# ML estimates (not simulated directly)

compound, method, remark, formation energy per atom (ΔE_f) [eV per atom]
Si27Ta7.2O54N11.9 glass, ML-r2SCAN meta-GGA, a learned potential made the glass, -2.50